Estimated by a model fitted to DFT

ML-predicted r²SCAN+rVV10 run on MgAg(100)/Sr₃SiO(010) stack (remark: this method failed a lab check: work of separation) finished: W_sep = 1 J/m2
ML-predicted r²SCAN+rVV10 run on silicon ditelluride (101̄0)/titanium dioxide (101) [I4₁/amd] stack (remark: this method failed a lab check: work of separation) finished: W_sep = 0.2 J/m2
ML-predicted r²SCAN+rVV10 run on Ca₂PI(0001)/BaMg₂Sb₂(0001) stack finished: W_sep = 0.2 J/m2
ML-predicted r²SCAN+rVV10 run on TmIn₃(100)/PrHg(110) stack finished: W_sep = 1.8 J/m2
ML-predicted r²SCAN+rVV10 run on TaIr₃(111)/chromium aluminum carbide (0001) stack finished: W_sep = 6.4 J/m2
ML-predicted r²SCAN+rVV10 run on Fm-3m PaN(111) on R-3m KErS2(0001) (remark: this method failed a lab check: work of separation) finished: W_sep = 0.4 J/m2
ML-predicted r²SCAN+rVV10 run on Pm-3m PrMg(111) on I4/mcm CoSn2(100) finished: W_sep = 2.5 J/m2
ML-predicted r²SCAN+rVV10 run on aluminum(110)/SrHg(100) stack finished: W_sep = 1.7 J/m2
ML-predicted r²SCAN+rVV10 run on platinum(111)/VIr₃(110) stack finished: W_sep = 4.7 J/m2
ML-predicted r²SCAN+rVV10 run on P212121 Ag2SiO3(010) on Pbcn AlTaO4(010) finished: W_sep = 1.4 J/m2
ML-predicted r²SCAN+rVV10 run on diiridium phosphide (111)/V₃Ge(100) stack finished: W_sep = 4.7 J/m2
ML-predicted r²SCAN+rVV10 run on silicon carbide (100) [F4̄3m]/cubic copper(I) iodide (100) stack finished: W_sep = 2.1 J/m2